{"compound": "amorphous Sb78La15Al7 oxide", "method": "ML-HSE06", "remark": "a learned potential made the glass", "estimated bandgap energy with band tails included [eV]": 3.76}